Estimates, from a fitted model

Columns: ML-estimated lattice constant c [nm]; ML-estimated Debye temperature Θ_D [K]
ZrH8N2F6 [P-3m1]: 0.72 360
SRh2Mg2 [P4/nmm]: 0.72 330
AgO2 [I-42d]: 0.56 300
Ir0.24Cr0.76O2 [P42/mnm]: 0.478 610
NNaSr [P4/nmm]: 0.68 340
CuO6PdS [P-31c]: 0.86 350
Ba4TaMn3N12 [R-3m]: 1.54 330
CsMnI2.85Cl0.15 [P63/mmc]: 0.80 110
CeCu2Si1.1Ge0.9 [I4/mmm]: 0.98 330
AlCMo2 [P63/mmc]: 1.44 510
BeGeS4Tl2 [I-4]: 0.71 190
GeLi2SrTe4 [I-42m]: 0.80 180
Cr5Ga8 [R3m]: 0.66 340
O12WYb6 [R-3]: 0.84 390
Cu2NaSe2 [I4/mmm]: 1.23 220
Ru0.4Zr0.6GeO4 [I41/amd]: 0.87 540